compound & space group & theory & static dielectric constant κ \\
\hline
CaMoO4 & Cmcm & ML-r²SCAN & 7.0 \\